Estimated by a model fitted to DFT

Task: estimate the ML-predicted HSE06 result for the nearest-neighbour configuration of a vacant O site and one K atom in an interstitial position in baddeleyite-type HfO2 (remark: shallow levels aren't counted).
Answer: ε(+1/0) − E_V 4.82 eV